Estimated by a model fitted to DFT

Within estimated HSE06, Ta_{Hf}–Na_{i} in monoclinic HfO2 is found to have a binding energy for (Ta_{Hf}–Na_{i}) (q = -1) formed from Ta_{Hf} (q = -1) + Na_{i} (q = 0) (energy cost of separating the pair) of 0.45 eV.